Rough figures, taken from calculations and perturbed at random

## wurtzite GaN, Al substituting for Ga as a nearest neighbour of substitutional S on the N site
approximate HSE06 results
binding energy (positive if they attract) (between neutral defects): -0.28 eV

## silicon, one O atom in an interstitial position directly beside Bi at a site normally held by Si
approximate HSE06 results
neutral binding energy: -0.27 eV

## Cu2O, diffusing K interstitials with charge +1, cuprite
approximate HSE06 results
long-range migration barrier (in all three dimensions): 0.3 eV

## wurtzite AlN, one Zr atom in place of a host Al atom and Zr occupying one Al site side by side
approximate HSE06 results
binding energy for Zr_Al(+1) + Zr_Al(+1) → Zr_Al–Zr_Al(+2): -0.51 eV

## InP (F-43m), Mg migration by the interstitial mechanism, zinc-blende, charge +2
approximate r2SCAN results
migration barrier (in all three dimensions): 0.75 eV

## rhombohedral LaAlO3, F_O-V_La complex
approximate HSE06 results
binding energy (attraction positive) for F_O(+1) + v_La(+1) → F_O–v_La(+2): -0.24 eV

## molybdenite (MoS2) (P63/mmc), C_S-Cl_S complex
approximate HSE06 results
stabilization energy of the pair in C_S(0) + Cl_S(+1) → C_S–Cl_S(+1): 0.14 eV

## bulk hexagonal BN, Be_B-Mg_B pair
approximate HSE06 results
remark: the host may rearrange around Be_B–Mg_B(+1)
defect-pair binding energy for Be_B(0) + Mg_B(+1) → Be_B–Mg_B(+1): 0.81 eV

## monoclinic ZrO2 (P21/c), V_O-V_Zr complex
approximate HSE06 results
remark: the host may rearrange around v_O–v_Zr(+2); a lower state of v_O–v_Zr(+2) may be missing; the host may rearrange around v_O–v_Zr(+1)
+2/+1 charge-state transition energy above the VBM: 0.85 eV

## monoclinic HfO2, first-neighbour pair formed by one Ta atom in place of a host Hf atom and Sn occupying one Hf site
approximate HSE06 results
energy lowering upon pairing, Sn_Hf(0) + Ta_Hf(+1) → Sn_Hf–Ta_Hf(+1): 0.21 eV

## Hf0.5Zr0.5O2 in hafnia's polar orthorhombic form, with Hf and Zr in alternate (001) planes, nearest-neighbour pair of Sc substituting for Hf and W occupying one Hf site
approximate HSE06 results
energy lowering upon pairing, Sc_Hf(-1) + W_Hf(+2) → Sc_Hf–W_Hf(+1): 0.79 eV

## diamond-cubic C, interstitial vanadium diffusion, q = 0, unpaired electrons: 1
approximate r2SCAN results
E_m (3D): 2.17 eV